Neural-network predictions for possibly hypothetical materials:

With ML-DFT (r2SCAN), we obtain for Y2Ni3B6 in I-43m an estimated electronic band gap of 0.00 eV.

Calculations on Al3BiO6 in C2 with ML-r²SCANh yield an estimated electronic band gap of 4.42 eV.

With ML-r²SCAN+rVV10, we obtain for C12H16Cl4N2Pb in C2/m an estimated electronic band gap of 2.91 eV.

With ML-DFT (r2SCAN), we obtain for Al6GaCu in P4/mmm an estimated electronic band gap of 0.00 eV.